ML estimates for possibly hypothetical materials (not calculations)

Task: estimate the ML-r²SCAN result for CrNi7As2Au in #72.
Answer: zero point energy 33.1 meV/atom

Q: What does ML-r²SCAN give for TiCoB2 in #18?
A: The zero point energy is 79 meV/atom.

Q: What does ML-r²SCAN give for Na5Er4Hf4O16F in #82?
A: The zero point energy is 56.3 meV/atom.

Q: What does ML-r2SCAN+rVV10 give for Ga2SiTe in #122?
A: The zero point energy is 34.8 meV/atom.

Q: What does ML-r2SCAN+rVV10 give for Na2MgS2 in #72?
A: The zero point energy is 36.0 meV/atom.

Q: What does ML-r²SCAN give for magnesium selenate in #88?
A: The zero point energy is 78 meV/atom.

Q: What does ML-r²SCAN give for HfTi5P5 in #12?
A: The zero point energy is 48.3 meV/atom.

Task: estimate the ML-r2SCAN+U result for LiCrF6 in #163.
Answer: zero point energy 60.5 meV/atom